Rough figures, taken from calculations and perturbed at random

* beta-Si3N4, 1NN complex of Hf at a site normally held by Si with the N vacancy: approximate HSE06 +1/0 level relative to the VBM 1.95 eV
* monoclinic HfO2, Nb on Hf's site next to a vacancy of O: approximate HSE06 binding energy (positive if they attract) (Nb_Hf(+1) + v_O(+1) → Nb_Hf–v_O(+2)) 0.56 eV